crystal	symmetry	system	functional	remark	result
InSbSe	P21/m	-	ML-r2SCAN+rVV10	-	m_h* 0.4 m0
CaLa3Al6Th2O18	C2, No. 5	-	ML-hybrid DFT (HSE06)	-	estimated VBM–CBM gap 0.2 eV
BaTc2O8	C2/m, No. 12	-	ML-DFT (r2SCAN)	-	electron effective mass 3 m0
ordered Li2Zn0.5Cd0.5SnS4	P-42m, No. 111	-	ML-hybrid DFT (HSE06)	-	estimated VBM–CBM gap 3.0 eV
SrSiN2	P21/c	Dy on Sr's site	ML-hybrid DFT (HSE06)	further charges may be stable; 4f levels left out	(+/0) charge transition level above the VBM 3.3 eV
Ba2Ti3O8	C2/m	-	ML-DFT (r2SCAN)	-	electron effective mass 3 m0
LaCu2 on AlSb(110)	-	-	ML-r2SCAN with HSE06 band edges	this method failed a lab check	n-type barrier height 0.7 eV
Fe55Co28Nb4P13 glass (at.%)	-	-	ML-DFT (r2SCAN)	a learned potential made the glass	mass density 7.7 g/cm3
a-ZrO2 gate dielectric on ML WS2	-	-	ML-r2SCAN with hybrid band edges, after melting in r2SCAN	this method failed a lab check	electron barrier height 1.4 eV
Ba2GaGeN	P21/m, No. 11	Ba-site K (K_Ba), in the growth limit that most favours this defect	ML-r2SCAN+rVV10 with HSE06 band edges	further charges may be stable	defect formation energy with E_F halfway between the VBM and CBM 0.7 eV
BaSrLiGaO4	P-1, No. 2	-	ML-hybrid DFT (HSE06)	-	estimated VBM–CBM gap 5.3 eV
Sc8Ti9RhB36	R-3m	(0001) surface	ML-DFT (r2SCAN)	-	workfunction 4.5 eV
TiIr contact to Si(110), with interfacial Se	-	-	ML-DFT (r2SCAN)	-	interfacial energy 0.3 J/m^2
SrMgGe	Pnma	(101) surface, from the bulk band edges	ML-DFT (r2SCAN)	-	IP 2.4 eV
KFeO2	Pbca	(100) surface	ML-DFT (r2SCAN)	-	IP 3.5 eV
Ra2OBrF	P3m1	(0001) surface, from the bulk band edges	ML-r2SCAN+rVV10	-	IP 5.6 eV